rock-salt KF(100) with a CsCl-type ThTe(110) overlayer by ML-r2SCAN+rVV10 with HSE06 band edges (remark: this method failed a lab check) → Schottky barrier height for electrons 0.5 eV
tetragonal Zr4Nb3Mo [P4/mmm, tetragonal] by ML-r2SCAN meta-GGA → bulk modulus 126 GPa
In0.9375Al0.0625As0.6875P0.3125/In0.8125Ga0.1875As0.3125P0.6875, (110) orientation, at the in-plane lattice constant of In0.77Ga0.23P by ML-HSE06 with spin–orbit coupling (remark: this method failed a lab check) → conduction band offset Ec(In0.8125Ga0.1875As0.3125P0.6875) − Ec(In0.9375Al0.0625As0.6875P0.3125) 0.1 eV
hexagonal Ti2GaC [P63/mmc, hexagonal] by ML-r2SCAN meta-GGA → predicted VBM–CBM gap 0.0 eV
trigonal LaAgHf2N4(01-12) surface [P-3m1, trigonal] by ML-r2SCAN meta-GGA → specific surface energy 1.0 J m-2
amorphous SiTeS (atomic ratio Si:Te:S = 39:40:21) by ML-r2SCAN meta-GGA (remark: a learned potential made the glass) → static dielectric constant 8
monoclinic C8H6N2S6 [P21/c, monoclinic] by ML-r2SCAN meta-GGA → optical permittivity ε_opt 4.0
amorphous TiAsSe (atomic ratio Ti:As:Se = 64:9:27) by ML-r2SCAN+rVV10 (remark: a learned potential made the glass) → volumetric mass density 5.0 g cm⁻³
cubic BeS(100) on a chalcopyrite CuBS2(110) substrate by ML-r2SCAN+rVV10 with HSE06 band edges → valence band offset Ev(BeS) − Ev(CuBS2) -0.5 eV
tetragonal SmSF(001) on an orthorhombic PbZrO3(011) substrate by ML-r2SCAN+rVV10 (remark: this method failed a lab check) → work of interfacial separation 1.0 J m-2
P-3m1 Sb2Te(0001) on P-3m1 MgCl2(0001) by ML-r2SCAN+rVV10 with HSE06 band edges (remark: this method failed a lab check) → Schottky barrier height for electrons 2.3 eV
AuSn/AlN(10-10) interface by ML-r2SCAN with HSE06 band edges (remark: this method failed a lab check) → Schottky barrier height for electrons 2.7 eV
orthorhombic SrCdS2(001) surface [Pnma, orthorhombic] by ML-r2SCAN meta-GGA → specific surface energy 0.6 J m-2
trigonal RhIrPt [P3m1, trigonal] by ML-r2SCAN meta-GGA → bare plasma frequency ωpl 7.9 eV
K4Na4HfTh3Te12 [P-3m1] by ML-r2SCAN+rVV10 → bulk modulus 26 GPa
orthorhombic Hf12Zr3V10N27 [Pnma, orthorhombic] by ML-r2SCAN meta-GGA → predicted VBM–CBM gap 0.0 eV
NaLi3TlCu3S4 [C2] by ML-r2SCAN meta-GGA → E_form -0.9 eV/atom
crystalline RuYN2 on amorphous ZrO2 with 7 O/nm² between them by ML-r2SCAN meta-GGA (remark: a learned potential made the glass) → work of separation with slabs frozen at the interface geometry 3.7 J m-2
monoclinic Sr3Ge2Si2 [C2/m, monoclinic] by ML-r2SCAN, quasi-harmonic to first order → αV/3 at 300 K (r2SCAN) 14 ppm/°C
hexagonal WMo3Se8 [P-6m2, hexagonal], at 300 K by ML-r2SCAN+rVV10 → monoisotopic lattice thermal conductivity 37 W/m-K
InAlAs (In content 50%)/AlAsSb (Sb content 87.5%), (001) orientation, at the in-plane lattice constant of InP by ML-HSE06 with spin–orbit coupling (remark: this method failed a lab check) → conduction band offset Ec(AlAs0.125Sb0.875) − Ec(In0.5Al0.5As) 0.4 eV
hexagonal Ba7CrSn7Ir14Pd14 [P6322, hexagonal] by ML-r2SCAN meta-GGA → bare plasma frequency ωpl 2.1 eV
orthorhombic La4Zn3Te5As2 [Imm2, orthorhombic] by ML-r2SCAN+rVV10 → bulk modulus 57 GPa
tetragonal Sr2HfTh8O20 [I422, tetragonal] by ML-PBE0 → predicted VBM–CBM gap 6.2 eV
cubic BAs(110) with a hexagonal PtSn(10-10) overlayer, coincidence cell 3 by ML-r2SCAN+rVV10 with HSE06 band edges (remark: this method failed a lab check) → Schottky barrier height for electrons 1.5 eV
orthorhombic Sc6Hf2Zr(010) surface [Cmcm, orthorhombic] by ML-r2SCAN meta-GGA → work function Φ 3.3 eV
CuPd(110) on a KCl(001) substrate by ML-r2SCAN+rVV10 (remark: this method failed a lab check) → work of separation (WoS) 0.5 J m-2
monoclinic K4Cr12Au6O41 [C2/m, monoclinic] by ML-r2SCAN+U → low-frequency dielectric constant 8
SnRu electrode on a-HfSiO4 by ML-r2SCAN meta-GGA (remark: a learned potential made the glass) → work of separation with slabs frozen at the interface geometry 0.2 J m-2
monoclinic PbTi2O6 [C2/m, monoclinic], silver at the oxygen position (AgO) by ML-HSE06 hybrid DFT (remark: further charges may be stable) → (+1/0) CTL above the VBM 2.0 eV
triclinic Rb2Mg2ZrSi3O11 [P-1, triclinic] by ML-r2SCAN meta-GGA → optical permittivity ε_opt 2.8
Sn(100) on a Si-ended La2SiO5(010) substrate by ML-r2SCAN+rVV10 with HSE06 band edges → Schottky barrier height for electrons 2.2 eV